compound & space group & case & functional & ΔE_H (RPBE) [eV] \\
\hline
C$_2$CdV$_2$ & #166 & (01$\bar{1}$2) slab & ML-RPBE & -0.37 \\